orthorhombic Rb$_{2}$S$_{3}$(110)/cubic SrS(100) interface; ML-r2SCAN+rVV10 (remark: this method failed a lab check); ideal work of separation: 0.33 J m⁻²
δ-NbN(100)/orthorhombic ZrGe$_{2}$(010) interface; ML-r2SCAN+rVV10 (remark: this method failed a lab check); ideal work of separation: 2.21 J m⁻²
P6/mmm HfB2(10-11) on R-3m NaHoS2(10-14); ML-r2SCAN+rVV10 (remark: this method failed a lab check); ideal work of separation: 1.08 J m⁻²
monoclinic Ca(O$_{2}$)$_{2}$ in P2$_{1}$/c, No. 14; ML-r2SCAN and HSE06; ε$_{inf}$: 2.60
Ti15HfN16 in Im-3m; ML-r2SCAN meta-GGA; predicted bandgap energy: 0.00 eV
trigonal NaBiPuO$_{6}$ in P$\bar{3}$1c, No. 163; ML-r2SCAN meta-GGA; conduction-band effective mass: 10.3 m₀
P63/mmc ScAl3C3(0001) on I4/mcm AgAuF4(100); ML-r2SCAN+rVV10 with HSE06 band edges; valence-band offset (ScAl$_{3}$C$_{3}$ minus AgAuF$_{4}$): 1.35 eV
monoclinic ZnMnF$_{4}$ in P2$_{1}$/c, No. 14; ML-r2SCAN+U (remark: without LO-TO splitting); top zone-centre optical mode: 488 cm-1
tetragonal NbIrAl$_{2}$ in P4/mmm, No. 123; ML-r2SCAN meta-GGA; predicted bandgap energy: 0.00 eV
tetragonal Mo$_{5}$Sn$_{2}$Sb in I4/mcm, No. 140; ML-r2SCAN meta-GGA; shear modulus: 73 GPa
tetragonal CaMn$_{2}$P$_{2}$ in I4/mmm, No. 139, neutral P-site vacancy, P-rich regime; ML-r2SCAN meta-GGA; formation energy E$_{f}$: 3.20 eV
Ti$_{3}$Pt$_{5}$ deposited on InP(110); ML-r2SCAN meta-GGA; γ$_{int}$: 0.77 J m⁻²
Fe(110)/KCl(001); ML-r2SCAN+rVV10 with HSE06 band edges; n-type barrier height: 2.33 eV
BaAl2(P2O7)2 in P-1, Ti on Al's site; ML-HSE06 hybrid DFT (remark: further charges may be stable); acceptor ionization energy (0/1-): 6.28 eV
Sn(100) on BeAl2O4(101) (olivine structure); ML-r2SCAN+rVV10 (remark: this method failed a lab check); ideal work of separation: 0.63 J m⁻²
Nb$_{3}$Ir deposited on O-terminated diamond(110); ML-r2SCAN with HSE06 band edges (remark: this method failed a lab check); n-type barrier height: 3.40 eV
triclinic Ba$_{6}$ErAlGe$_{2}$O$_{13}$ in P$\bar{1}$, No. 2, La in an interstitial position; an ML model of the study of a defect (r2SCAN, against HSE06's band edges) (remark: further charges may be stable); ΔH$_{f}$ of the defect at E$_{F}$ = E$_{VBM}$ + E$_{g}$/2 in its most favorable growth limit: 3.75 eV
orthorhombic Sc$_{2}$S$_{3}$ in Pna2$_{1}$, No. 33, (120) face; ML-r2SCAN meta-GGA; E$_{vac}$ − E$_{VBM}$: 6.23 eV
monoclinic Ca$_{3}$HfSi$_{2}$O$_{9}$ in P2$_{1}$/c, No. 14, T/K = 300; ML-r2SCAN meta-GGA; isotopically pure lattice thermal conductivity: 2.28 W/m·K
monoclinic Rb$_{2}$HfF$_{6}$ in C2/c, No. 15, (001) face; ML-r2SCAN+rVV10; surface formation energy: 0.40 J m⁻²
monoclinic U(C$_{2}$O$_{4}$)$_{2}$·2H$_{2}$O in C2/c, No. 15; ML-r2SCAN+rVV10; m$_{h}$: 13.7 m₀
ML HfS$_{2}$ in contact with CoSi$_{2}$(110); ML-r2SCAN+rVV10; work of adhesion W$_{adh}$ for rigid separation: 0.53 J m⁻²
monoclinic Zn$_{8}$TiSn$_{15}$O$_{40}$ in Cm, No. 8, (001) face; ML-r2SCAN meta-GGA; E$_{vac}$ − E$_{VBM}$: 6.86 eV
monoclinic Sr$_{3}$Al$_{2}$O$_{6}$ in P2$_{1}$/c, No. 14, (010) face, from the bulk band edges; ML-r2SCAN meta-GGA; E$_{vac}$ − E$_{VBM}$: 4.38 eV
β-Al0.5In0.25Ga1.25O3/β-Al1.5In0.25Ga0.25O3 on β-In0.25Ga1.75O3(010); an ML model of a dielectric-dependent hybrid with spin–orbit coupling (remark: this method failed a lab check); valence-band offset (β-Al$_{0.5}$In$_{0.25}$Ga$_{1.25}$O$_{3}$ minus β-Al$_{1.5}$In$_{0.25}$Ga$_{0.25}$O$_{3}$): 0.29 eV
K3Na3Nb3SeO2F15 in C2; ML-r2SCAN meta-GGA; predicted bandgap energy: 3.58 eV
orthorhombic Sn$_{2}$(PO$_{4}$)Cl in Ama2, No. 40, native O interstitial; ML-HSE06 hybrid DFT (remark: further charges may be stable); transition level ε(1+/0) measured from the VBM: 0.51 eV
orthorhombic Rb$_{2}$PbSnSb$_{2}$ in Pbcn, No. 60; ML-r2SCAN+rVV10; ΔE$_{f}$: -0.39 eV per atom
Cs4(BeN)I3 in Cm, (11-4) surface; ML-r2SCAN meta-GGA; surface formation energy: 0.11 J m⁻²
ZrVO2Cl2 in Pmm2; ML-r2SCAN+U+rVV10; predicted bandgap energy: 1.51 eV
YbPSe3 in R-3, (0001) surface; ML-r2SCAN+rVV10; surface formation energy: 0.18 J m⁻²
RuAl(110)/HfSiO$_{4}$(101); ML-r2SCAN+rVV10 with HSE06 band edges; n-type barrier height: 3.52 eV